Machine-learning estimates, not calculations

formula & space group & system & method & remark & result \\
\hline
monoclinic HfO2 & - & complex of Lu at a site normally held by Hf and an extra Hf atom between lattice sites at nearest-neighbour separation & ML-HSE06 & - & binding energy for Lu_Hf(-1) + Hf_i(-1) → Lu_Hf–Hf_i(-2) 0.12 eV \\
3C-SiC & - & B substituting for C next to In substituting for C & ML-HSE06 & - & binding energy (positive if they attract) (between neutral defects) 1.5 eV \\
anatase TiO2 & - & nearest-neighbour pair of the V_O defect and a single K interstitial & ML-estimated HSE06 & - & binding energy of the complex formed via v_O(+2) + K_i(+1) → v_O–K_i(+3) -0.1 eV \\
monoclinic ZrO2 & P21/c & extra, interstitial Fe atom paired with a Zr_i interstitial & surrogate HSE06 & shallow levels aren't counted & transition level above valence band (+3/+2) 3.29 eV \\
AlAs & - & Ta on interstitial sites in charge state -1, zinc-blende & estimated HSE06 & - & diffusion barrier 1.84 eV \\
AlN & - & substitutional Ga on the N sublattice diffusing with a N vacancy with charge -1, wurtzite & surrogate HSE06 & - & long-range migration barrier 4.76 eV \\
zinc-blende GaAs & F-43m & Al on Ga's site next to interstitial Mn & ML-estimated HSE06 & - & binding energy of the complex formed via Al_Ga(0) + Mn_i(+2) → Al_Ga–Mn_i(+2) 0.07 eV \\
hexagonal GaN & - & complex of Na at a Ga site and a N_i interstitial & ML-predicted HSE06 & - & E_B (neutral) 3.63 eV \\
rhombohedral LaAlO3 & - & H_i-Ni_i complex & ML-HSE06 & shallow levels aren't counted & transition level above valence band (+3/+2) 2.16 eV \\
diamond-cubic Ge & Fd-3m & Sb_Ge-K_i complex & ML-estimated HSE06 & - & binding energy (Fermi level at the valence band's top) -0.25 eV \\
CdTe & F-43m & -1 state of Ti_Cd with a neighbouring V_Cd, zinc-blende & surrogate HSE06 & - & hopping barrier for long-range diffusion 1.59 eV \\
Si2N2O & - & Mn on interstitial sites in charge state +3, orthorhombic & ML-estimated r2SCAN & - & long-range migration barrier 0.6 eV \\